Formula; Symmetry; Method; Ionization potential (IP) [eV]
cubic TiBi2O7 (100); #205; ML-r2SCAN; 7.53